Neural-network predictions for possibly hypothetical materials.

## Tl9ErTe6 (space group Cmcm), Er and Tl on each other's sites, charge: 0
ML-r²SCAN+rVV10 results
defect formation energy E_form of a closely spaced antisite pair: 0.8 eV

## BaGaAsO5 (space group P3_121), single As ↔ Ga site swap, charge: 0
ML-r²SCAN results
defect formation energy E_form of a closely spaced antisite pair: 2.1 eV

## Ca2Ge2Bi (space group Cmmm), single Ca ↔ Bi site swap, charge: 0
ML-r²SCAN results
defect formation energy E_form of a closely spaced antisite pair: 1.7 eV

## Ti2InGe (space group P6_3/mmc), single In ↔ Ti site swap, charge: 0
ML-r²SCAN results
defect formation energy E_form of a closely spaced antisite pair: 2.4 eV